ML estimates for known or invented materials:

With ML-r²SCAN+rVV10 with HSE06 band edges, we obtain for the In(001)/monolayer SnS₂ junction (remark: this method failed a lab check) an electron barrier of 0.2 eV.

Calculations on the graphite/monolayer MoS₂ junction with ML-r²SCAN+rVV10 with HSE06 band edges (remark: this method failed a lab check) yield an electron barrier of 0.4 eV.

Calculations on monolayer MoSi2N4 on Ir(110) with ML-r²SCAN+rVV10 with HSE06 band edges (remark: this method failed a lab check) yield an electron barrier of 0.3 eV.

Calculations on monolayer WSSe (S side down) on Al(111) with ML-r²SCAN+rVV10 with HSE06 band edges (remark: this method failed a lab check) yield an electron barrier of 0.4 eV.

With ML-r²SCAN+rVV10 with HSE06 band edges, we obtain for monolayer GaTe on Zn(0001) (remark: this method failed a lab check) an electron barrier of 0.6 eV.

Calculations on monolayer WS2 on HfTe2 with ML-r²SCAN+rVV10 with HSE06 band edges (remark: this method failed a lab check) yield an electron barrier of 1.1 eV.

Calculations on the NbS₂/monolayer SnSe junction with ML-r²SCAN+rVV10 with HSE06 band edges (remark: this method failed a lab check) yield an electron barrier of 1.5 eV.

With ML-r²SCAN+rVV10 with HSE06 band edges, we obtain for the RhTe₂/monolayer PdS₂ junction (remark: this method failed a lab check) an electron barrier of 1.0 eV.

Calculations on the PtTe/monolayer BiOBr junction with ML-r²SCAN+rVV10 with HSE06 band edges (remark: this method failed a lab check) yield an electron barrier of 0.0 eV.

With ML-r²SCAN+rVV10 with HSE06 band edges, we obtain for monolayer α-In2Se3 (octahedral In down) on Mo(110) (remark: this method failed a lab check) an electron barrier of 0.2 eV.

With ML-r²SCAN+rVV10 with HSE06 band edges, we obtain for monolayer GaSe on Os(0001) (remark: this method failed a lab check) an electron barrier of 0.9 eV.

With ML-r²SCAN+rVV10 with HSE06 band edges, we obtain for the RuAl(110)/monolayer ZrSe₂ junction (remark: this method failed a lab check) an electron barrier of 0.4 eV.